Q: What does ML-r2SCAN+U give for Ba4P3O9 (C2)?
A: The formation energy from the elements is -2.87 eV per atom.

Task: estimate the ML-r²SCAN result for BaUTi3CoS5 (Cmcm).
Answer: shear modulus 51 GPa

Task: estimate the ML-r²SCAN result for CrB-type ScGa.
Answer: shear modulus 53 GPa

Q: What does ML-r²SCAN give for Co4Ni (P213)?
A: The predicted energy band gap is 0.00 eV.